Values estimated by a neural network (not calculations).

Compound; Symmetry; Case; Method; Work function φ [eV]
Mn4CoIr3; #187; (0001) slab; ML-DFT (r2SCAN); 4.8
CaCuO3; #221; (100) slab; ML-DFT (r2SCAN); 5.8
TiAu; Cmcm; (001) surface; ML-DFT (r2SCAN); 4.3
TiVIr2; #63; (010) slab; ML-DFT (r2SCAN); 4.4
MoFeSi; #40; (100) slab; ML-DFT (r2SCAN); 4.2
Sm5Os3; P4/ncc; (321) surface; ML-DFT (r2SCAN); 2.9
ScGa4Mg2; I4/mmm; (103) surface; ML-DFT (r2SCAN); 4.0
Sn2TcRu; #225; (211) slab; ML-DFT (r2SCAN); 4.4
Re5Mo; #164; (10-14) slab; ML-r2SCAN+rVV10; 4.7
LiMn3S6; #12; (20-1) slab; ML-DFT (r2SCAN); 5.4
Sc5Nb2In2Au; Fmm2; (010) surface; ML-DFT (r2SCAN); 3.7
ZrRe2Sn; #51; (001) slab; ML-r2SCAN+rVV10; 4.5
MgHfZnSn; #47; (012) slab; ML-DFT (r2SCAN); 4.0
BaFe9HRh15; #160; (11-20) slab; ML-DFT (r2SCAN); 4.0
Ti3TaIr2; #123; (001) slab; ML-DFT (r2SCAN); 4.1
NbWFeCu3ZnSn; #129; (001) slab; ML-DFT-PBEsol; 4.6